Properties predicted by machine learning for possibly hypothetical materials.

tetragonal Sr2GaNbO6 [I4/m, no. 87], Si_Ga defect by ML-HSE06 hybrid DFT (remark: further charges may be stable) → transition level ε(0/+1) measured from the VBM 4.30 eV
ZnS [P63mc], Ti on Zn's site by ML-HSE06 hybrid DFT (remark: further charges may be stable) → transition level ε(0/+1) measured from the VBM 2.12 eV
rhombohedral Dy2Ti6In4O21 [R-3m, no. 166], S_O defect by ML-r2SCAN with HSE06 band edges (remark: further charges may be stable; 4f levels left out) → transition level ε(0/+1) measured from the VBM 1.71 eV
cubic Ba3HgSe4 [P-43m, no. 215], Se_Hg defect by ML-r2SCAN+rVV10 with HSE06 band edges (remark: further charges may be stable) → transition level ε(0/+1) measured from the VBM 0.58 eV
monoclinic KSr2IO6 [P21/c, no. 14], Va_I defect by ML-r2SCAN with HSE06 band edges (remark: further charges may be stable) → transition level ε(0/+1) measured from the VBM 2.17 eV
monoclinic ordered MgGeAs1.5P0.5 [C2, no. 5], Va_Ge defect by ML-HSE06 hybrid DFT (remark: further charges may be stable) → transition level ε(0/+1) measured from the VBM 0.28 eV
Li31Zn3CdInP14 [P-4m2], P vacancy by ML-DD-RSH-CAM (remark: further charges may be stable) → transition level ε(0/+1) measured from the VBM 1.96 eV
CaSiO3 [P-1], interstitial O by ML-DD-RSH-CAM (remark: further charges may be stable) → transition level ε(0/+1) measured from the VBM 2.64 eV